Crystal; Space group; Theory; Remark; Result
Bi₆O₁₆TiV₂; C2, No. 5; ML-DFT-HSE06; -; predicted energy gap 3.70 eV
Zn0.4375Cd0.5625Se/In0.3125Ga0.6875As on GaAs0.875P0.125(110); -; ML-HSE06 + spin-orbit coupling; this method failed a lab check; VBM of Zn₀.₄₃₇₅Cd₀.₅₆₂₅Se relative to In₀.₃₁₂₅Ga₀.₆₈₇₅As -0.85 eV
Ni₂O₆SbTb; R3, No. 146; ML-r²SCAN+U; -; electron effective mass 0.42 m₀
amorphous InAlTe (atomic ratio In:Al:Te = 13:10:77); -; ML-r²SCAN with HSE06's shift; "a learned potential made the glass; this method failed a lab check"; predicted optical band gap Eg from the Tauc plot 0.77 eV
AgF₇Na₃; Cm, No. 8; ML-DFT-r2SCAN; -; electron effective mass 9.7 m₀
AgMg (110)/MgAl₂O₄ (001); -; ML-r²SCAN+rVV10; this method failed a lab check; interfacial work of separation 0.64 J/m2
amorphous Al79Hf16Zr5 oxide; -; ML-r²SCAN+rVV10; a learned potential made the glass; per-atom formation energy -3.34 eV per atom
HK₄O₁₅P₅; P1̄, No. 2; ML-DFT-r2SCAN; -; electron effective mass 0.57 m₀